Surrogate-model predictions

Formula & System & Functional & Pair binding energy at total charge 0 [eV] \\
\hline
monoclinic HfO2 & C_Hf-Re_Hf complex & estimated HSE06 & 0.65 \\